Rough figures, taken from calculations and perturbed at random.

Q: What is the approximate DFT-HSE06 migration barrier for 3D percolation for v_B-mediated Y_B diffusion in zincblende BN (triply negative)? A: 5.1 eV.
Approximate DFT-HSE06 predicts the E_bind for neutral pair from neutral constituents (positive means attraction) for the complex formed by a substitutional C impurity at the B site and a substitutional C impurity at the N site in c-BN to be 6.5 eV.
If you need the ΔEc (In0.125Al0.1875Ga0.6875Sb relative to GaSb) for GaSb/In0.125Al0.1875Ga0.6875Sb on GaSb(001), approximate HSE06+SOC gives about 0.04 eV.
Our approximate DFT-r2SCAN estimate of the minimum segregation energy for B in an hcp Co matrix (T = 500 K) is about -1.29 eV.
For a system consisting of wide sample 3 of the a-Ti0.50(Si,Ge)0.50/Si0.5Ge0.5 contact stack with B in place of Ge in the film (site 3, coordination shell of 4 Ti and 3 Si), the approximate r2SCAN (Ansatz, unrelaxed, k points: 3) energy change on segregation from the bulk is about -0.98 eV.
In the approximate DFT-r2SCAN description of Ge substituting for Ga or In at the In0.25Ga0.75As/GaAs(001) interface (1.56 × 10¹⁴ atoms per square centimeter), the dopant energy at the interface relative to that in bulk GaAs is about 0.0 eV.
The E_bind for neutral pair from neutral constituents (positive means attraction) that approximate DFT-HSE06 assigns to the complex formed by a substitutional Ca impurity at the Zr site and a missing O atom in baddeleyite (ZrO2) (remark: the host may rearrange around Ca_Zr(0)) is about 6.62 eV.
In the approximate DFT-HSE06 description of the complex formed by a substitutional B impurity at the Be site and a missing Be atom in wurtzite BeO, the E_bind for neutral pair from neutral constituents (positive means attraction) is 7.29 eV.
Evaluating the energy change on segregation from the bulk for As for Si in plane 5 (site 8, with 4 Si as neighbours) at a contact of amorphous Ti0.50Si0.50 on Si, wide sample 1 with approximate HSE06+SOC gives -0.44 eV.
Within approximate DFT-HSE06, the E_bind for p-type limit, EF = Ev (positive means attraction) for the complex formed by a substitutional Ga impurity at the Al site and a substitutional Mg impurity at the Al site in α-Al2O3 comes to about -0.28 eV.
For reference, the approximate DFT-HSE06 E_bind for EF = Ev + Eg/2 (positive means attraction) for the complex formed by a substitutional B impurity at the Be site and a missing O atom in wurtzite BeO (P63mc) (remark: B_Be–v_O can rearrange into a lower defect) is about 0.05 eV.
Applied to v_Ni-mediated Pd_Ni diffusion in fluorite-type NiSi2 (remark: In r2SCAN the search met a form with two or more host atoms on other elements' sites, 2.0 eV under the path's top), approximate DFT-r2SCAN gives the migration barrier for 3D percolation as 3.01 eV.
The approximate r2SCAN+rVV10 with HSE06 band edges result for the ΔEv (MoTeS relative to MgAl2Se4) of a MgAl2Se4/MoTeS heterobilayer (remark: this method failed a lab check: barrier for holes) is -0.77 eV.
